Estimated by a model fitted to DFT

formula; symmetry; case; theory; remark; result
bixbyite In2O3; Ia-3; hafnium replacing an indium atom paired with a chromium interstitial; ML-estimated HSE06; shallow levels aren't counted; position of the +3/+2 level above the VBM 1.76 eV
4H-SiC; P63mc; interstitial Be beside N substituting for C; ML-estimated HSE06; shallow levels aren't counted; ε(+1/0) referenced to the valence band edge 3.11 eV